Rough figures, taken from calculations and perturbed at random

When the nearest-neighbour configuration of a single Al atom replacing Si and the H_i defect in α-quartz SiO2 (space group P3221) is calculated with approximate HSE06 (remark: Al_Si–H_i(-2) is lower with its parts further apart), the location of ε(0/-2) above the valence band edge is 6.95 eV.